Machine-learning estimates, not calculations

ML-estimated r2SCAN+rVV10 run on Mo(110)/rutile-structured SnO2(101) interface (remark: this method failed a lab check: a work of adhesion's change between two substrates) finished: work of separation = 3.8 J/m²